Output of a DFT surrogate for known or invented materials (not simulated directly)

According to ML-r²SCAN, La2YAg3Ge2W (P1) has an optical dielectric constant (imaginary part, 633 nm) of 18.8.